ML estimates for real and hypothetical materials (not first-principles results)

According to ML-DFT-r2SCAN, Sr5PdBi2 (space group Pbam, no. 55) has a ρ of 5.5 g cm⁻³.
At the ML-r²SCAN+U level, Mo3Zn(OH)6Cl2 (space group R-3m, no. 166) shows a ρ of 3.9 g cm⁻³.